Calculated results with some random noise added

With approximate hybrid DFT (HSE06), we obtain for the (O<sub>C</sub> + Sc<sub>Si</sub>) complex in 4H-SiC a donor ionization energy (+1/0) of 0.99 eV.
Calculations on the (Sn<sub>Ga</sub> + O<sub>i</sub>) complex in ZnGaInO<sub>4</sub> (P2/m, #10) (atomically ordered alloy) with approximate hybrid DFT (HSE06) (remark: Sn_Ga–O_i(+1) is lower with its parts further apart) yield a transition level ε(+1/−1) measured from the VBM of 2.3 eV.